Surrogate-model predictions

Within ML-predicted r²SCAN+rVV10, I4/mmm WSi2(001) on P4/mmm BaNb7O9(001) is found to have a work of separation (WoS) of 1.52 J/m^2. TiAl(101) on LiF(001) (rock salt structure) was studied in ML-predicted r²SCAN+rVV10 (remark: this method failed a lab check: a work of adhesion's change between two substrates), where its interfacial cleavage energy equals 0.36 J/m^2. CrO2(110) grown on CuGaO2(01-12) was studied in ML-predicted r²SCAN+rVV10 (remark: this method failed a lab check: work of separation), where its work of separation (WoS) equals 1.45 J/m^2. Within ML-predicted r²SCAN+rVV10, Nb2GaC(0001) grown on trigonal GeO2(10-10) (remark: this method failed a lab check: work of separation) is found to have a work of separation (WoS) of 3.84 J/m^2. Ag(100) grown on KErS2(0001) was studied in ML-predicted r²SCAN+rVV10 (remark: this method failed a lab check: work of separation), where its work of separation (WoS) equals 0.31 J/m^2. Within ML-predicted r²SCAN+rVV10, Fd-3m NdMg2(111) on P213 CoSi(111) is found to have a work of separation (WoS) of 3.57 J/m^2. the Co(0001)/RhSi(001) interface was studied in ML-predicted r²SCAN+rVV10 (remark: this method has passed no lab check, and failed one on pairs that react), where its interfacial cleavage energy equals 3.45 J/m^2. Zr2InN(10-10) grown on LuPd(110) was studied in ML-predicted r²SCAN+rVV10, where its work of separation (WoS) equals 2.04 J/m^2. Within ML-predicted r²SCAN+rVV10, P-43m Cu3TaS4(110) on F-43m HoNiSb(110) is found to have a work of separation (WoS) of 1.26 J/m^2. Within ML-predicted r²SCAN+rVV10, NiSb2(010) grown on Nb3Te(110) is found to have a work of separation (WoS) of 2.97 J/m^2. Within ML-predicted r²SCAN+rVV10, V(100) grown on ZnGa2Te4(100) (remark: this method failed a lab check: work of separation) is found to have a work of separation (WoS) of 1.99 J/m^2. NiB(111) grown on RhTe(10-10) was studied in ML-predicted r²SCAN+rVV10, where its work of separation (WoS) equals 0.82 J/m^2. Within ML-predicted r²SCAN+rVV10, Im-3m Li(111) on P63/mcm Zr5Al3C(0001) is found to have a work of separation (WoS) of 2.08 J/m^2. Within ML-predicted r²SCAN+rVV10, AlGaN2(110) [wurtzite (10-10)] grown on LiC(101) is found to have a work of separation (WoS) of 1.12 J/m^2. Pm-3m HfIr3(100) on Fd-3m LaPt2(100) was studied in ML-predicted r²SCAN+rVV10, where its work of separation (WoS) equals 4.16 J/m^2. Within ML-predicted r²SCAN+rVV10, V3Sb(110) grown on rhombohedral GeTe(11-20) (remark: this method failed a lab check: work of separation) is found to have a work of separation (WoS) of 3.66 J/m^2. LaSn3(100) grown on Ti2GaN(0001) was studied in ML-predicted r²SCAN+rVV10, where its work of separation (WoS) equals 3.43 J/m^2. Within ML-predicted r²SCAN+rVV10, Ti5Te4(100) grown on ZrS3(001) (remark: this method failed a lab check: work of separation) is found to have a work of separation (WoS) of 0.36 J/m^2. TiSi(210) grown on K2PdCl4(001) was studied in ML-predicted r²SCAN+rVV10 (remark: this method failed a lab check: work of separation), where its work of separation (WoS) equals 0.97 J/m^2. Ti3O(0001) grown on Ta2C(10-10) was studied in ML-predicted r²SCAN+rVV10, where its work of separation (WoS) equals 7.35 J/m^2. TiTe2(0001) grown on Ti3B4(001) was studied in ML-predicted r²SCAN+rVV10, where its work of separation (WoS) equals 1.69 J/m^2. ZrGe(001) grown on ScPd3(110) was studied in ML-predicted r²SCAN+rVV10, where its work of separation (WoS) equals 2.92 J/m^2. FeAs2(101) grown on ZnTe(100) was studied in ML-predicted r²SCAN+rVV10, where its work of separation (WoS) equals 1.04 J/m^2. Within ML-predicted r²SCAN+rVV10, cubic ZrO2(111) grown on Ca4P2O(001) is found to have a work of separation (WoS) of 0.84 J/m^2.